Learned estimates of DFT results for materials that may not exist (not simulated directly).

[ML-r²SCAN+rVV10] InGeTe glass (atomic ratio In:Ge:Te = 12:12:76) (remark: a learned potential made the glass): modulus of elasticity = 21.8 GPa
[ML-r²SCAN+rVV10] amorphous Sn87In13 oxide (remark: a learned potential made the glass): modulus of elasticity = 127 GPa
[ML-r²SCAN+rVV10] Al–Te–Mg–O glass (27 at.% Al, 9.3 at.% Te, 2.3 at.% Mg and 61.4 at.% O) (remark: a learned potential made the glass): modulus of elasticity = 111 GPa
[ML-r²SCAN+rVV10] Al–Ta–Sn–Si–O glass (11.1 at.% Al, 9.7 at.% Ta, 8.4 at.% Sn, 4.4 at.% Si and 66.4 at.% O) (remark: a learned potential made the glass): modulus of elasticity = 111 GPa